ML estimates for materials that may not exist

ML-r2SCAN with HSE06 band edges predicts that a N vacancy defect (Vac_N) in BiSc15W16N48 (bismuth scandium tungsten nitride) (space group R3) (remark: further charges may be stable) has a (0/+) CTL above the VBM of 1.80 eV.
ML-r2SCAN with HSE06 band edges gives Sn on In's site in CuInZrSe3 (space group Cmcm) (remark: further charges may be stable) a (0/+) CTL above the VBM of 0.77 eV.
ML-HSE gives O vacancy in TlIn(BO3)2 (space group R32) (remark: further charges may be stable) a (0/+) CTL above the VBM of 2.31 eV.
ML-r2SCAN with HSE06 band edges gives O on Ca's site in BaCa2(O2)3 (space group P-1) (remark: further charges may be stable) a (0/+) CTL above the VBM of 0.86 eV.
ML-DD-RSH-CAM gives a native Y interstitial (Y_i) in Y2NF3 (space group P-4m2) (remark: further charges may be stable) a (0/+) CTL above the VBM of 4.49 eV.
ML-DD-RSH-CAM gives a H interstitial defect (H_i) in calcium metaantimonate (space group P-31m) (remark: further charges may be stable) a (0/+) CTL above the VBM of 6.14 eV.
ML-DD-RSH-CAM gives a C-on-Y antisite defect (C_Y) in YPC2 (space group Pmc2_1) (remark: further charges may be stable) a (0/+) CTL above the VBM of 0.72 eV.
ML-DD-RSH-CAM predicts that Mg on Fr's site in Fr2MgH4 (space group I4/mmm) (remark: further charges may be stable) has a (0/+) CTL above the VBM of 3.69 eV.
ML-HSE predicts that an O vacancy defect (Vac_O) in Cs3K8Cd2SbO9 (space group I4) (remark: further charges may be stable) has a (0/+) CTL above the VBM of 1.60 eV.
ML-r2SCAN with HSE06 band edges predicts that P at the S position (P_S) in strontium trisulfide (space group P-42_1m) (remark: further charges may be stable) has a (0/+) CTL above the VBM of 0.59 eV.
ML-DD-RSH-CAM gives a native O interstitial (O_i) in RaSr2As2O8 (space group R-3m) (remark: further charges may be stable) a (0/+) CTL above the VBM of 2.78 eV.
ML-r2SCAN with HSE06 band edges predicts that Al at the Zn position (Al_Zn) in ZnPtF6 (zinc platinum fluoride) (space group R-3) (remark: further charges may be stable) has a (0/+) CTL above the VBM of 2.80 eV.